ML-DFT-r2SCAN predicts that a neutral missing Si atom in Zr5Si3 (space group P63/mcm) (in the silicon-rich limit) has a formation energy of 4.14 eV.

ML-DFT-r2SCAN gives a neutral Y vacancy in Y2O3 (space group Ia-3) (Y-rich) a formation energy of 14.13 eV.

ML-DFT-r2SCAN gives a neutral Zr vacancy in HfZrOsSn2 (space group I4mm) (Zr-rich) a formation energy of 2.08 eV.

ML-DFT-r2SCAN gives a neutral missing Zn atom in BaZn6Ag4 (space group P21) (in the zinc-rich limit) a formation energy of 0.48 eV.

ML-DFT-r2SCAN predicts that a neutral missing Pb atom in Sc3PbN2 (space group P63/mmc) (in the lead-rich limit) has a formation energy of 1.52 eV.

ML-DFT-r2SCAN predicts that a neutral missing Ni atom in La13Ni12Sn10Ge14 (space group Pmm2) (in the nickel-rich limit) has a formation energy of 0.46 eV.

ML-r2SCAN+rVV10 gives a neutral missing Bi atom in GaSi2BiAs6 (space group I-42d) (in the bismuth-rich limit) a formation energy of 1.93 eV.

ML-DFT-r2SCAN predicts that a neutral missing N atom in AlTi5N4 (space group C2/m) (in the nitrogen-rich limit) has a formation energy of 3.52 eV.

ML-r2SCAN+rVV10 gives a neutral missing Se atom in Sr2In2Se5 (space group P-3m1) (in the selenium-rich limit) a formation energy of 1.65 eV.

ML-DFT-r2SCAN gives a neutral N vacancy in La25Bi2Sb21N8 (space group I4mm) (N-rich) a formation energy of 1.71 eV.

ML-DFT-r2SCAN gives a neutral N vacancy in Zn3PN (space group Imma) (N-rich) a formation energy of 1.51 eV.

ML-DFT-r2SCAN predicts that a neutral missing O atom in Nd2BiO2 (space group P-3m1) (in the oxygen-rich limit) has a formation energy of 5.85 eV.

ML-DFT-HSE06 gives a neutral O vacancy in HfGeO4 (space group C2/c) (O-rich) a formation energy of 3.98 eV.

ML-DFT-r2SCAN gives a neutral Zn vacancy in KBaZn2Sb2 (space group P-3m1) (Zn-rich) a formation energy of 0.38 eV.

ML-DFT-r2SCAN predicts that a neutral Ir vacancy in Cu4Ag6Ir3 (space group P63mc) (Ir-rich) has a formation energy of 0.89 eV.

ML-DFT-r2SCAN predicts that a neutral missing Si atom in ZrCo6Si6 (space group P6/mmm) (in the silicon-rich limit) has a formation energy of 1.94 eV.

ML-DFT-r2SCAN gives a neutral missing Al atom in Zr2AlGa2 (space group Pmmn) (in the aluminum-rich limit) a formation energy of 2.19 eV.

ML-r2SCAN+rVV10 gives a neutral missing Br atom in Tl4PdBr6 (space group P4/mnc) (in the bromine-rich limit) a formation energy of 1.87 eV.

ML-DFT-r2SCAN gives a neutral Pd vacancy in CaPd2SeO6 (space group P21/c) (Pd-rich) a formation energy of 1.66 eV.

ML-DFT-r2SCAN predicts that a neutral missing O atom in Sr2SnO4 (space group I4/mmm) (in the oxygen-rich limit) has a formation energy of 4.62 eV.

ML-r2SCAN+rVV10 predicts that a neutral missing Te atom in Li7AsTe2 (space group Pnma) (in the tellurium-rich limit) has a formation energy of 4.46 eV.

ML-DFT-r2SCAN gives a neutral missing N atom in SrCo2GeN (space group Cmcm) (in the nitrogen-rich limit) a formation energy of 2.36 eV.

ML-DFT-r2SCAN gives a neutral missing Ni atom in SrNi4B (space group P6/mmm) (in the nickel-rich limit) a formation energy of 1.07 eV.

ML-DFT-r2SCAN gives a neutral missing Se atom in Mg15Se10S3O2 (space group Pc) (in the selenium-rich limit) a formation energy of 4.47 eV.